* monoclinic CuSe2TeO8 (P2_1/m, no. 11): ML-r²SCAN energy separation to the next conduction band of the same spin 0.03 eV
* tetragonal Cs6SrLi3Cr3H20 (P-4, no. 81): ML-r²SCAN energy separation to the next conduction band of the same spin 0.07 eV
* Mn2FeGeO6 (Pna21): ML-r2SCAN+U energy separation to the next conduction band of the same spin 0.02 eV
* K2Cu2ZrS4 (C2/m): ML-r²SCAN energy separation to the next conduction band of the same spin 0.84 eV
* monoclinic Sn3CaLa2Cu6O13 (Cm, no. 8): ML-r²SCAN energy separation to the next conduction band of the same spin 0.70 eV
* Li3CeU2Sb6 (C2/m): ML-r²SCAN energy separation to the next conduction band of the same spin 0.00 eV
* cubic Rb2CuUS6 (rubidium copper uranium sulfide) (Fm-3m, no. 225): ML-r2SCAN+rVV10 energy separation to the next conduction band of the same spin 0.01 eV
* monoclinic V3O4Cl2 (P2_1, no. 4): ML-r2SCAN+U energy separation to the next conduction band of the same spin 0.01 eV
* triclinic Bi4CoO8 (bismuth cobalt oxide) (P-1, no. 2): ML-r2SCAN+U energy separation to the next conduction band of the same spin 0.25 eV
* trigonal YMgCrBiO8 (P-31c, no. 163): ML-r2SCAN+U energy separation to the next conduction band of the same spin 0.02 eV
* monoclinic LiIrCl6 (lithium iridium chloride) (C2, no. 5): ML-r2SCAN+rVV10 energy separation to the next conduction band of the same spin 0.05 eV
* monoclinic K3Cu2NpO6 (potassium copper neptunium oxide) (C2/m, no. 12): ML-r²SCAN energy separation to the next conduction band of the same spin 0.07 eV
* orthorhombic Ca3Y2BiCu3FeO12 (Amm2, no. 38): ML-r2SCAN+U energy separation to the next conduction band of the same spin 0.09 eV
* orthorhombic RbMoF6 (rubidium molybdenum fluoride) (Immm, no. 71): ML-r2SCAN+U energy separation to the next conduction band of the same spin 0.02 eV
* tetragonal MgCoTiO4 (magnesium cobalt titanium oxide) (P4_1, no. 76): ML-r2SCAN+U energy separation to the next conduction band of the same spin 0.01 eV
* Nb6Co4SnO21 (Amm2): ML-r2SCAN+U energy separation to the next conduction band of the same spin 0.10 eV
* orthorhombic V3O4F2 (Pmn2_1, no. 31): ML-r2SCAN+U energy separation to the next conduction band of the same spin 0.02 eV
* K3GdAs2 (P-3m1): ML-r²SCAN energy separation to the next conduction band of the same spin 0.24 eV
* orthorhombic NH4V(HPaO3)2 (Cmc2_1, no. 36): ML-r2SCAN+U+rVV10 energy separation to the next conduction band of the same spin 0.02 eV
* double perovskite Sr2EuRuO6: ML-r²SCAN energy separation to the next conduction band of the same spin 0.01 eV
* orthorhombic Mg2ScFe2Mo2O12 (Imm2, no. 44): ML-r2SCAN+U energy separation to the next conduction band of the same spin 0.06 eV
* orthorhombic ZrAl2Zn3Co4SnO17 (I222, no. 23): ML-r²SCAN energy separation to the next conduction band of the same spin 0.02 eV
* tetragonal Sr2CoNpO6 (strontium cobalt neptunium oxide) (I4/mmm, no. 139): ML-r2SCAN+U energy separation to the next conduction band of the same spin 0.03 eV
* monoclinic V3Th4F2 (vanadium thorium fluoride) (P2_1, no. 4): ML-r2SCAN+U energy separation to the next conduction band of the same spin 0.07 eV
* rhombohedral BiCuO3 (bismuth copper oxide) (R-3c, no. 167): ML-r²SCAN energy separation to the next conduction band of the same spin 0.02 eV
* LiMnV(AsO4)2F2 (P1): ML-r2SCAN+U energy separation to the next conduction band of the same spin 0.16 eV
* monoclinic Cu2CdF6 (copper cadmium fluoride) (C2/m, no. 12): ML-r2SCAN+U energy separation to the next conduction band of the same spin 0.03 eV
* rhombohedral NaCoO2 (sodium cobalt oxide) (R-3m, no. 166): ML-r2SCAN+U energy separation to the next conduction band of the same spin 0.20 eV
* orthorhombic NaMg2VF8 (sodium magnesium vanadium fluoride) (Cmmm, no. 65): ML-r2SCAN+U energy separation to the next conduction band of the same spin 1.84 eV
* monoclinic Cs3Ca2USe6 (cesium calcium uranium selenide) (C2/m, no. 12): ML-r2SCAN+rVV10 energy separation to the next conduction band of the same spin 0.01 eV
* monoclinic Zn3Co3(AsO4)4 (P2_1/c, no. 14): ML-r2SCAN+U energy separation to the next conduction band of the same spin 0.60 eV
* monoclinic TlCrAs2O7 (C2, no. 5): ML-r2SCAN+rVV10 energy separation to the next conduction band of the same spin 0.27 eV